Estimated by a model fitted to DFT

With surrogate DFT-HSE06, we obtain for Sb on C's site next to vanadium (V, which isn't a vacancy) on Si's site in 4H-SiC (P63mc) a binding energy (positive if they attract) (Sb_C(+1) + vanadium_Si(0) → Sb_C–vanadium_Si(+1)) of 0.9 eV.

Calculations on a complex of Mn replacing a Hf atom and S on the O site in ferroelectric orthorhombic HfO2 with surrogate HSE06 (remark: shallow levels aren't counted) yield a thermodynamic charge transition level (-1/-2) from the valence band of 3.35 eV.